CuPPd (space group No. 187) by ML-r2SCAN → bandwidth of hyperbolic dispersion 0.000 eV
BaIn2Ir2 (space group No. 187) by ML-r2SCAN → bandwidth of hyperbolic dispersion 0.000 eV
Zr4NiPt (space group Cmmm) by ML-r2SCAN → bandwidth of hyperbolic dispersion 0.000 eV
Ge4La3Pd2Zn2 (space group No. 71) by ML-r2SCAN → bandwidth of hyperbolic dispersion 0.000 eV
Sc2Cu3Au2 (space group C2/m) by ML-r2SCAN → bandwidth of hyperbolic dispersion 0.000 eV
Ba2GaHfNi4Rh (space group No. 119) by ML-r2SCAN → bandwidth of hyperbolic dispersion 0.000 eV
AuGe3La2Pd4 (space group No. 115) by ML-r2SCAN → bandwidth of hyperbolic dispersion 0.000 eV
ScBi3Te8 (space group R-3m) by ML-r2SCAN+rVV10 → bandwidth of hyperbolic dispersion 0.000 eV
Sc12Ti4Nb4Cu3Pt6Rh5 (space group R-3m) by ML-r2SCAN → bandwidth of hyperbolic dispersion 0.000 eV
Al2Au3Pd2 (space group No. 12) by ML-r2SCAN → bandwidth of hyperbolic dispersion 0.000 eV
Sr3Ge2P2 (space group P21/m) by ML-r2SCAN+rVV10 → bandwidth of hyperbolic dispersion 0.471 eV
LaMg2Pt2 (space group No. 139) by ML-r2SCAN → bandwidth of hyperbolic dispersion 0.000 eV